Output of a DFT surrogate.

amorphous Si₀.₅₁B₀.₂₉La₀.₂O₁.₁₉₁N₀.₃₇₆ | ML-r2SCAN with HSE06's shift (remark: a learned potential made the glass; this method failed a lab check) | predicted Tauc gap 5.2 eV
amorphous As47Zr13Sb11Se29 | ML-r2SCAN with HSE06's shift (remark: a learned potential made the glass; this method failed a lab check) | predicted Tauc gap 1.1 eV
amorphous Hf61Si16Sr12Zr11 oxide | ML-r2SCAN with HSE06's shift (remark: a learned potential made the glass; this method failed a lab check) | predicted Tauc gap 5.6 eV
amorphous (TiO₂)₀.₈₂(HfO₂)₀.₁₈ | ML-r2SCAN with HSE06's shift (remark: a learned potential made the glass; this method failed a lab check) | predicted Tauc gap 4.1 eV
amorphous Hf90La10 oxynitride with 29% N | ML-r2SCAN with HSE06's shift (remark: a learned potential made the glass; this method failed a lab check) | predicted Tauc gap 3.7 eV
amorphous Ge21Sb12Se53Te14 | ML-r2SCAN with HSE06's shift (remark: a learned potential made the glass; this method failed a lab check) | predicted Tauc gap 1.3 eV
amorphous Ge38Si18Se44 | ML-r2SCAN with HSE06's shift (remark: a learned potential made the glass; this method failed a lab check) | predicted Tauc gap 1.0 eV
amorphous Ge40Li28Se27Si5 | ML-r2SCAN with HSE06's shift (remark: a learned potential made the glass; this method failed a lab check) | predicted Tauc gap 1.2 eV
amorphous (B₂O₃)₀.₄₀₈(SiO₂)₀.₅₉₂ | ML-r2SCAN with HSE06's shift (remark: a learned potential made the glass; this method failed a lab check) | predicted Tauc gap 8.2 eV
amorphous Sb₁₇Se₇₅S₈ | ML-r2SCAN with HSE06's shift (remark: a learned potential made the glass; this method failed a lab check) | predicted Tauc gap 1.3 eV
amorphous Si₀.₉₂Zr₀.₀₈O₀.₃₄₈N₁.₁₀₁ | ML-r2SCAN with HSE06's shift (remark: a learned potential made the glass; this method failed a lab check) | predicted Tauc gap 3.7 eV
amorphous (La₂O₃)₀.₃₅(PbO)₀.₃₄₃(HfO₂)₀.₂₂₉(Bi₂O₃)₀.₀₇₉ | ML-r2SCAN with HSE06's shift (remark: a learned potential made the glass; this method failed a lab check) | predicted Tauc gap 3.2 eV
amorphous In₂₄Sb₁₅Se₆₁ | ML-r2SCAN with HSE06's shift (remark: a learned potential made the glass; this method failed a lab check) | predicted Tauc gap 1.4 eV
amorphous (MgO)₀.₆₃₂(In₂O₃)₀.₁₅₂(SnO₂)₀.₁₉₉(Al₂O₃)₀.₀₁₈ | ML-r2SCAN with HSE06's shift (remark: a learned potential made the glass; this method failed a lab check) | predicted Tauc gap 2.9 eV
amorphous Zr₅₅Ag₃₅Te₁₀ | ML-r2SCAN with HSE06's shift (remark: a learned potential made the glass; this method failed a lab check) | predicted Tauc gap 2.3 eV
amorphous Si₀.₅₆Zr₀.₄₄O₀.₁₃₈N₁.₂₄₁ | ML-r2SCAN with HSE06's shift (remark: a learned potential made the glass; this method failed a lab check) | predicted Tauc gap 3.2 eV